the ZrNi<sub>3</sub>(0001)/Ni<sub>3</sub>P(101) interface, lattice match 2 was studied in ML-r2SCAN+rVV10 (remark: this method failed a lab check), where its work of separation W<sub>sep</sub> equals 4.07 J/m^2.